tetragonal GaLi5S4 (#111) by ML-DFT-r2SCAN -> IR intensity summed over all modes 3912 km/mol